Output of a DFT surrogate (not first-principles results):

compound, space group, functional, slope of ln(magnetic moment) vs. ln(volume)
Sc9V2Ga4O6, "R-3m, #166", ML-DFT-r2SCAN, 1.0
InMnFeSi2, "I-4m2, #119", ML-DFT-r2SCAN, 1.7
SrNiSb, F-43m, ML-DFT-r2SCAN, 2.1
Cu22BeAl4, "F-43m, #216", ML-DFT-r2SCAN, 1.2